# ML estimates for possibly hypothetical materials (not calculations)

When the interface of GaP0.375Sb0.625 with In0.3125Al0.6875As, pseudomorphic on In0.6875Ga0.3125P(001) is calculated with ML-HSE06 + SOC (remark: this method failed a lab check), the CBO (second layer relative to the first layer) is -0.03 eV.
We ran ML-HSE06 + SOC on the interface of In0.1875Al0.8125P with Al0.9375Ga0.0625As, pseudomorphic on GaAs(001) (remark: this method failed a lab check) and found that its CBO (second layer relative to the first layer) is 0.29 eV.